Surrogate-model predictions

zinc-blende GaAs, nearest-neighbor pair of a F_i interstitial and a Be_Ga substitution by ML-HSE06 -> energy released by the reaction Be_Ga(-1) + F_i(+1) → Be_Ga–F_i(0) 0.7 eV
diamond cubic Si in Fd-3m, N on Si's site next to interstitial vanadium (V, which isn't a vacancy) by ML-estimated HSE (remark: shallow levels aren't counted) -> charge-state transition level (0/+) referenced to the VBM 0.54 eV
InGaZnO4 in P2/m, Ag on In's site next to Ti on In's site, an ordered alloy by ML-predicted HSE06 (remark: shallow levels aren't counted) -> +1/0 ionization level above the VBM 0.43 eV
SnO in P4/nmm, Si substituting O and migrating via a O vacancy [+2], tetragonal by estimated HSE06 -> migration barrier 1.67 eV
bixbyite Sc2O3, La on Sc's site next to Nb on Sc's site by ML-predicted HSE06 -> energy lowering upon pairing, La_Sc(0) + Nb_Sc(+1) → La_Sc–Nb_Sc(+1) 0.19 eV
orthorhombic Si2N2O, complex of the Co_i defect and the K-on-Si substitution at nearest-neighbour separation by ML-predicted HSE06 -> association energy for K_Si(-3) + Co_i(0) → K_Si–Co_i(-3) 1.31 eV
zinc-blende CdTe, extra, interstitial lithium atom beside arsenic replacing a tellurium atom by ML-HSE06 -> Fermi-level-dependent binding energy at the valence band's top 0.12 eV
bulk 2H-WS2, In_W-Nb_W pair by ML-HSE06 -> complex binding energy with E_F at mid-gap -0.84 eV
wurtzite GaN, molybdenum replacing a gallium atom next to sulfur substituting for nitrogen by ML-predicted HSE06 (remark: shallow levels aren't counted) -> ε(+1/0) above the valence band maximum 3.05 eV
zinc-blende GaSb, interstitial Co atom with charge +2 by ML-r2SCAN -> migration energy 0.49 eV
Hf0.5Zr0.5O2 in hafnia's polar orthorhombic form, with Hf and Zr in alternate (001) planes, Mn on Hf's site next to Na on Zr's site by ML-HSE06 -> complex binding energy, Mn_Hf(0) + Na_Zr(-3) → Mn_Hf–Na_Zr(-3) 0.32 eV
ferroelectric orthorhombic HfO2, Ti at a site normally held by Hf and the As_Hf substitutional defect on neighbouring sites by surrogate HSE06 -> fixed-charge binding energy (q = -4) -0.04 eV
α-quartz SiO2 in P3221, F at an interstitial site in the first coordination shell of a vacant O site by surrogate HSE06 -> energy gain upon v_O(0) + F_i(-1) → v_O–F_i(-1) 0.49 eV
θ-Al2O3, Nb_Al substitutional defect in the first coordination shell of La at a site normally held by Al by estimated HSE06 (remark: shallow levels aren't counted) -> transition level above valence band (+1/0) 4.3 eV
germanium, Te_Ge substitution beside a Si atom occupying a Ge site by ML-predicted HSE06 -> complex binding energy for total charge +2 -0.08 eV
zircon, ZrSiO4, complex of Li in place of one Zr atom and Nb replacing a Zr atom by ML-estimated HSE06 -> binding energy of the neutral pair 3.42 eV
antiferrodistortive SrTiO3, Al atom occupying a Ti site paired with Sb on the Sr site by ML-predicted HSE06 -> association energy for Al_Ti(-1) + Sb_Sr(+1) → Al_Ti–Sb_Sr(0) 0.11 eV
wurtzite ZnO in P63mc, extra, interstitial Ni atom beside Cu at a Zn site by surrogate HSE06 -> binding energy (positive if they attract) (Cu_Zn(0) + Ni_i(0) → Cu_Zn–Ni_i(0)) 0.97 eV
In2O3, W interstitial with charge +4, bixbyite by ML-estimated HSE06 -> migration enthalpy 1.76 eV
β-Ga2O3, substitutional molybdenum on the gallium sublattice beside lithium on the gallium site by ML-estimated HSE06 (remark: shallow levels aren't counted) -> transition level above valence band (+2/+1) 0.79 eV
zinc-blende ZnS, Si_int, q = 0 by surrogate r2SCAN -> migration barrier 0.77 eV
fluorite-type NiSi2, Bi_Ni + V_Ni complex by surrogate r2SCAN -> hopping barrier for long-range diffusion 3.57 eV
SiC in P63mc, Mn hopping via vacancies, 4H, on Si's site, paired with a vacancy of Si, charge +2 by surrogate HSE06 -> migration enthalpy 5.44 eV
zinc-blende SiGe in F-43m, interstitial Ni atom and a single B atom replacing Si on neighbouring sites, an ordered alloy by ML-HSE06 -> binding energy (positive if they attract) (Fermi level at the valence band's top) 0.56 eV